Machine-learning estimates, not calculations

tetragonal In(001) with a monoclinic NbAs$_2$(10-1) overlayer by surrogate r²SCAN+rVV10 -> work of separation W$_{sep}$ 1.37 J/m2
Ni(111) on MoO2(010) (tugarinovite structure) by surrogate r²SCAN+rVV10 (remark: this method has passed no lab check, and failed one on pairs that react) -> work of separation W$_{sep}$ 1.85 J/m2
cubic Ni(110) with a hexagonal VB$_2$(10-12) overlayer by surrogate r²SCAN+rVV10 -> work of separation W$_{sep}$ 4.05 J/m2
cubic YNiSb(110) with a hexagonal Tm(0001) overlayer by surrogate r²SCAN+rVV10 (remark: this method failed a lab check: work of separation) -> work of separation W$_{sep}$ 2.42 J/m2
P4/mmm CuAu(101) on P42/mnm MgF2(100) by surrogate r²SCAN+rVV10 (remark: this method failed a lab check: work of separation) -> work of separation W$_{sep}$ 0.6 J/m2
orthorhombic CsCuO(100) with an orthorhombic Ba$_2$ZnBi$_2$(010) overlayer by surrogate r²SCAN+rVV10 -> work of separation W$_{sep}$ 0.53 J/m2
cubic Nb(110) with an orthorhombic Y$_3$Ge$_5$(001) overlayer by surrogate r²SCAN+rVV10 -> work of separation W$_{sep}$ 3.15 J/m2
orthorhombic BiGaO$_3$(100) with a trigonal Ti$_6$O(10-10) overlayer by surrogate r²SCAN+rVV10 (remark: this method failed a lab check: work of separation) -> work of separation W$_{sep}$ 4.42 J/m2
tetragonal WO$_3$(001) with an orthorhombic Bi$_2$GeO$_5$(110) overlayer by surrogate r²SCAN+rVV10 -> work of separation W$_{sep}$ 0.34 J/m2
hexagonal Ti$_2$GaC(0001) with a W(100) (Im-3m) overlayer by surrogate r²SCAN+rVV10 -> work of separation W$_{sep}$ 4.8 J/m2
CuZn(110)/Ca-ended CaTiO$_3$(010) by surrogate r²SCAN+rVV10 (remark: this method failed a lab check: a work of adhesion's change between two substrates) -> work of separation W$_{sep}$ 0.86 J/m2
P63/mcm Hf5Al3N(10-11) on Im-3m Ta(110) by surrogate r²SCAN+rVV10 -> work of separation W$_{sep}$ 3.71 J/m2
tetragonal SrMoO$_4$(112) with a monoclinic Cu$_2$GeS$_3$(010) overlayer by surrogate r²SCAN+rVV10 -> work of separation W$_{sep}$ 0.49 J/m2
I4/mcm Zr2Si(101) on P6/mmm YB2(10-10) by surrogate r²SCAN+rVV10 -> work of separation W$_{sep}$ 4.4 J/m2
P42/mnm CoGa3(100) on P213 CoSi(100) by surrogate r²SCAN+rVV10 -> work of separation W$_{sep}$ 2.73 J/m2
cubic Na$_2$S(111) with a cubic NdMg$_2$(111) overlayer by surrogate r²SCAN+rVV10 (remark: this method failed a lab check: work of separation) -> work of separation W$_{sep}$ 0.56 J/m2
C2/c Pd5B2(100) on Pbca HfO2(010) by surrogate r²SCAN+rVV10 (remark: this method failed a lab check: work of separation) -> work of separation W$_{sep}$ 1.66 J/m2
R-3m RbSmSe2(0001) on P63mc CdS(0001)B by surrogate r²SCAN+rVV10 -> work of separation W$_{sep}$ 0.61 J/m2
cubic ErSb(100) with a cubic ScNi$_2$(100) overlayer by surrogate r²SCAN+rVV10 -> work of separation W$_{sep}$ 2.2 J/m2
monoclinic TaAs$_2$(10-1) with a tetragonal Nb$_{21}$S$_8$(100) overlayer by surrogate r²SCAN+rVV10 -> work of separation W$_{sep}$ 2.47 J/m2
monoclinic HfTe$_3$(001) with a hexagonal Hf(10-11) overlayer by surrogate r²SCAN+rVV10 -> work of separation W$_{sep}$ 2.28 J/m2
tetragonal SnO$_2$(101) with a rhombohedral Bi$_3$Se$_4$(0001) overlayer by surrogate r²SCAN+rVV10 (remark: this method failed a lab check: work of separation) -> work of separation W$_{sep}$ 0.62 J/m2
hexagonal Ti$_2$GaN(10-11) with a cubic Ag(110) overlayer by surrogate r²SCAN+rVV10 -> work of separation W$_{sep}$ 1.93 J/m2
orthorhombic VB(010) with a monoclinic Cu$_6$Sn$_5$(110) overlayer by surrogate r²SCAN+rVV10 -> work of separation W$_{sep}$ 3.59 J/m2